Predictions of a model fitted to DFT

* Si₀.₅La₀.₄₁Ti₀.₀₉OxNy glass (N/(N+O) = 0.1): ML-r2SCAN meta-GGA (remark: a learned potential made the glass) predicted energy gap including band tails 3.05 eV
* Sc₀.₃₆Y₀.₂₇Si₀.₂₅Al₀.₁₂O₁.₆₂₅ glass: ML-r2SCAN meta-GGA (remark: a learned potential made the glass) predicted energy gap including band tails 4.34 eV